Rough figures, taken from calculations and perturbed at random.

In the approximate DFT (r2SCAN) description of Li as an interstitial at the interface of Ge on Si(001) (0.84×10¹⁴ per cm²), the segregation energy from bulk Ge is -0.17 eV.
Next is an interstitial Na atom at the GaAs-on-Ge(110) interface (1.46×10¹⁴ atoms/cm²), where approximate hybrid DFT (HSE06) puts the interfacial segregation energy relative to bulk GaAs at about -0.16 eV.
With approximate hybrid DFT (HSE06), the segregation energy from bulk Si for the Si0.5Ge0.5/Si(111) heterojunction with P on an interfacial Ge or Si site (1.95×10¹⁴ atoms/cm²) (remark: the alloy is an ordered stand-in) is about 0.0 eV.
The table lists the approximate DFT (r2SCAN) segregation energy from bulk Ge for C_Ge or C_Si at the Ge/Si0.25Ge0.75(001) heterointerface (1.59×10¹⁴ atoms/cm²) (remark: the alloy is an ordered stand-in) as -0.1 eV.
The approximate DFT (r2SCAN) result for the interfacial segregation energy relative to bulk Si0.75Ge0.25 of the Si0.75Ge0.25/Si(001) heterojunction with Sn on an interfacial Ge or Si site (0.42×10¹⁴ atoms/cm²) (remark: the alloy is an ordered stand-in) is -0.02 eV.
At the approximate hybrid DFT (HSE06) level, the interfacial segregation energy relative to bulk In0.5Ga0.5P for Al in place of Ga or In at the interface of In0.5Ga0.5P on GaAs(001) (1.56×10¹⁴ per cm²) is 0.01 eV.
The table lists the approximate hybrid DFT (HSE06) interfacial segregation energy relative to bulk InP for Ge in place of Ga or In at the interface of In0.5Ga0.5As on InP(001) (1.43×10¹⁴ per cm²) as about -0.2 eV.
The predicted interfacial segregation energy relative to bulk In0.5Ga0.5P for interstitial F at the In0.5Ga0.5P/GaAs(001) interface (1.56×10¹⁴ atoms/cm²), using approximate DFT (r2SCAN), is about -0.17 eV.
If you need the interfacial segregation energy relative to bulk In0.5Ga0.5P for interstitial F at the In0.5Al0.5P/In0.5Ga0.5P(001) interface (1.55×10¹⁴ atoms/cm²), approximate hybrid DFT (HSE06) gives -0.7 eV.
According to approximate DFT (r2SCAN), the interfacial segregation energy relative to bulk Si0.75Ge0.25 for F as an interstitial at the interface of Si0.75Ge0.25 on Si(110) (1.19×10¹⁴ per cm²) (remark: the alloy is an ordered stand-in) equals about 0.01 eV.
Q: What is the approximate DFT (r2SCAN) interfacial segregation energy relative to bulk Si0.5Ge0.5 for Ga in place of Ge or Si at the interface of Si0.5Ge0.5 on Ge(001) (0.78×10¹⁴ per cm²) (remark: the alloy is an ordered stand-in)? A: -0.1 eV.
The approximate DFT (r2SCAN) interfacial segregation energy relative to bulk In0.5Ga0.5P for Si substituting for Ga or In at the In0.5Ga0.5P/GaAs(001) interface (1.56×10¹⁴ atoms/cm²) is about 0.13 eV.
The entry for P in place of As at the interface of Al0.25Ga0.75As on GaAs(001) (0.78×10¹⁴ per cm²) records the approximate DFT (r2SCAN) interfacial segregation energy relative to bulk GaAs as about -0.03 eV.
Within approximate hybrid DFT (HSE06), the segregation energy from bulk Si for substitutional S on Ge or Si sites at the Ge/Si(110) interface (1.59×10¹⁴ atoms/cm²) comes to -0.42 eV.
Method: approximate DFT (r2SCAN); property: interfacial segregation energy relative to bulk In0.5Al0.5P; structure: Sc in place of Al, Ga or In at the interface of In0.5Al0.5P on In0.5Ga0.5P(001) (0.78×10¹⁴ per cm²); value: 0.0 eV.
